Crystal & Space group & System & Theory & Remark & Result \\
\hline
Ge$_{0.96875}$Si$_{0.03125}$/Ge$_{0.65625}$Si$_{0.34375}$ heterojunction grown on Si$_{0.6875}$Ge$_{0.3125}$(001) & - & - & ML-HSE06 with spin–orbit coupling & this method failed a lab check & band offset CBM(second layer) − CBM(first layer) -0.13 eV \\
C7 Hf2 Zr6 & P4$_3$32 & - & ML-r2SCAN & - & formation energy from the elements -1.01 eV atom⁻¹ \\
As4 B1 Ni1 Sr4 & C2/m & - & ML-HSE06 & - & estimated bandgap energy 0.28 eV \\
Cu2(OH)3Cl & P21/m & - & ML-HSE06 & - & optical dielectric constant 3.24 \\
Al1 Cr1 O6 Rh1 & P4$_2$nm & - & ML-r²SCAN+rVV10 & - & shear modulus of elasticity 113 GPa \\
Bi24 Cu1 In15 Li16 Se8 & P1 & - & ML-HSE06 & - & estimated bandgap energy 0.22 eV \\
Br4 Li2 Mg1 & Cmmm & Li vacancy, in the growth that favours it most & ML-r²SCAN with HSE06 band edges & further charges may be stable & formation energy with the Fermi level at midgap 0.03 eV \\
ZrRu/ZnO(000$\bar{1}$) metal-semiconductor junction & - & - & ML-r²SCAN with HSE06 band edges & this method failed a lab check & φ$_{Bn}$ 0.19 eV \\
As7 B21 Hg1 O46 W1 & P$\bar{1}$ & (0 1 1)-oriented surface & ML-r²SCAN+rVV10 & - & valence band maximum below the vacuum level 6.65 eV \\
Tl3Hf6C4 & P-6m2 & - & ML-r2SCAN & - & estimated bandgap energy 0.00 eV \\
MgZnSb2 & Pca21 & - & ML-r2SCAN & - & estimated bandgap energy 0.47 eV \\
B1 Ca2 Ni9 & P6/mmm & (30$\bar{3}$1)-oriented surface & ML-r2SCAN & - & electron work function 3.80 eV \\
film of Ba$_3$P$_4$(110) (Fdd2) on SiO$_2$(10$\bar{1}$0) (P3$_2$21) & - & - & ML-r²SCAN+rVV10 & this method failed a lab check & ideal work of separation 1.77 J/m2 \\
Ba6 Ni3 O11 Zr1 & P3$_1$21 & - & ML-GW (G₀W₀@r²SCAN) & - & estimated bandgap energy 3.02 eV \\
S$_{54}$Ge$_{39}$Te$_7$ glass & - & - & ML-r2SCAN & a learned potential made the glass & static dielectric constant 10.4 \\
Si$_{0.75}$H$_{0.25}$ glass (2.269 g/cm3) & - & - & ML-r2SCAN & a learned potential made the glass & static dielectric constant 14.6 \\